Ba₂MgWO₆ (111) deposited on SiO₂ (101) [I4̄2d] was studied in ML-r²SCAN+rVV10 (remark: this method failed a lab check), where its work of separation equals 1.58 J/m2.
CdTe (110) deposited on LaAsTe (001) was studied in ML-r²SCAN+rVV10 (remark: this method failed a lab check), where its work of separation equals 0.57 J/m2.
Within ML-r²SCAN+rVV10, TaC (100) deposited on ZnTe (100) (remark: this method failed a lab check) is found to have a work of separation of 0.85 J/m2.
Fm-3m Ni(100) on C2221 Y3TaO7(010) was studied in ML-r²SCAN+rVV10 (remark: this method failed a lab check), where its work of separation equals 1.31 J/m2.
Fm-3m Li2O(111) on Pmn21 AgCu2PS4(010) was studied in ML-r²SCAN+rVV10 (remark: this method failed a lab check), where its work of separation equals 0.33 J/m2.
Within ML-r²SCAN+rVV10, BaMg₂P₂ (101̄1) deposited on Ba₄Ta₂O₉ (0001) (remark: this method failed a lab check) is found to have a work of separation of 0.87 J/m2.
As₂Te₃ (100) deposited on TiO₂ (112) [I4₁/amd] was studied in ML-r²SCAN+rVV10 (remark: this method failed a lab check), where its work of separation equals 0.25 J/m2.
Within ML-r²SCAN+rVV10, R-3m KBiS2(10-14) on I-42d SiO2(100) (remark: this method failed a lab check) is found to have a work of separation of 1.27 J/m2.
Within ML-r²SCAN+rVV10, La₂O₂S (0001) deposited on Sb₂Se₃ (100) (remark: this method failed a lab check) is found to have a work of separation of 0.33 J/m2.
Within ML-r²SCAN+rVV10, Fm-3m KF(100) on R-3c NaNO3(10-14) (remark: this method failed a lab check) is found to have a work of separation of 0.28 J/m2.
Within ML-r²SCAN+rVV10, ZrSiO₄ (110) deposited on MgO (100) (remark: this method failed a lab check) is found to have a work of separation of 0.65 J/m2.
Bi₄O₇ (010) deposited on V₂AlC (0001) was studied in ML-r²SCAN+rVV10 (remark: this method failed a lab check), where its work of separation equals 3.77 J/m2.
Ni₃Ge (110) deposited on MgO (100) was studied in ML-r²SCAN+rVV10 (remark: this method failed a lab check), where its work of separation equals 1.37 J/m2.
P63/mmc GaSe(0001) on Fdd2 Sr3P4(110) was studied in ML-r²SCAN+rVV10 (remark: this method failed a lab check), where its work of separation equals 0.30 J/m2.
YB₄ (100) deposited on hexagonal MoTe₂ (0001) was studied in ML-r²SCAN+rVV10 (remark: this method failed a lab check), where its work of separation equals 0.83 J/m2.
Within ML-r²SCAN+rVV10, TiN (100) deposited on Cu₂SiS₃ (010) (remark: this method failed a lab check) is found to have a work of separation of 0.96 J/m2.
ZnRh₂O₄ (111) deposited on YPd₃ (111) was studied in ML-r²SCAN+rVV10 (remark: this method failed a lab check), where its work of separation equals 3.00 J/m2.
Within ML-r²SCAN+rVV10, CaF₂ (111) deposited on Ni₃C (112̄3) (remark: this method failed a lab check) is found to have a work of separation of 0.79 J/m2.
Within ML-r²SCAN+rVV10, Pnma SrV2O6(100) on R-3m SrZrN2(10-14) (remark: this method failed a lab check) is found to have a work of separation of 0.75 J/m2.
Fm-3m GeTe(100) on C2/m In2Si2O7(010) was studied in ML-r²SCAN+rVV10 (remark: this method failed a lab check), where its work of separation equals 1.16 J/m2.
P42/nmc HgI2(001) on R-3m NaInSe2(10-14) was studied in ML-r²SCAN+rVV10 (remark: this method failed a lab check), where its work of separation equals 0.23 J/m2.
Within ML-r²SCAN+rVV10, I4/mcm Nb5Ge3(211) on P42/mnm SnO2(101), fit 2 (remark: this method failed a lab check) is found to have a work of separation of 3.30 J/m2.
P63mc CuI(11-20) on Fm-3m BaTe(100) was studied in ML-r²SCAN+rVV10 (remark: this method failed a lab check), where its work of separation equals 0.38 J/m2.
Fe (110) deposited on Bi₁₂SiO₂₀ (110) was studied in ML-r²SCAN+rVV10 (remark: this method failed a lab check), where its work of separation equals 1.88 J/m2.